Machine-learning estimates, not calculations

Compound  Functional  Ideal work of separation (W_sep) [J/m²]
P42/mnm IrO2(110) on P63/mmc Zr(10-10)  ML-r2SCAN+rVV10  6.3
HfGe2 (010)/Dy (10-10)  ML-r2SCAN+rVV10  3
Pnna SnWO4(010) on I41/amd TiO2(101)  ML-r2SCAN+rVV10  0.37
VRh3 (100)/FePt (100)  ML-r2SCAN+rVV10  5.33